According to ML-r2SCAN, Ca2ZnP2 [Cmc21] has an elastic modulus c66 of 49.1 GPa.
At the ML-r2SCAN level, BaGa3MgRh8Zn8 [Cm] shows an elastic modulus c66 of 50.3 GPa.
According to ML-r2SCAN+U+rVV10, CaSb2F12 [P-1] has an elastic modulus c66 of 9.5 GPa.
According to ML-r2SCAN+rVV10, copper rhodium telluride (CuRhTe4) [P2/c] has an elastic modulus c66 of 28.4 GPa.
According to ML-r2SCAN, lanthanum iridium germanide (La4Ir3Ge) [Pmm2] has an elastic modulus c66 of 21.4 GPa.
According to ML-r2SCAN+rVV10, Sb4Sn5Te [Immm] has an elastic modulus c66 of 29.6 GPa.
According to ML-r2SCAN+U, CuO2 [P4/ncc] has an elastic modulus c66 of 58.5 GPa.
At the ML-r2SCAN level, Y9GaAl2 [P4/mmm] shows an elastic modulus c66 of 40.2 GPa.
According to ML-r2SCAN, intermetallic La5Zr [P4/mmm] has an elastic modulus c66 of 14.6 GPa.
At the ML-r2SCAN level, ScAgLaNb [Pmmm] shows an elastic modulus c66 of 30.6 GPa.
At the ML-r2SCAN level, Au3BiSi [Pmn21] shows an elastic modulus c66 of 20.4 GPa.
According to ML-r2SCAN, intermetallic Ba2Ag4Zn3Ga [P-4m2] has an elastic modulus c66 of 1.0 GPa.
At the ML-r2SCAN level, Y6ZnSe5 [C2/m] shows an elastic modulus c66 of 45.9 GPa.
According to ML-r2SCAN, intermetallic Mg2AgAu2 [P4/mbm] has an elastic modulus c66 of 36.9 GPa.
According to ML-r2SCAN, CuSb3Si2 [Cc] has an elastic modulus c66 of 41.1 GPa.
At the ML-r2SCAN level, sodium magnesium silicide (Na11Mg2Si10) [C2/m] shows an elastic modulus c66 of 19.3 GPa.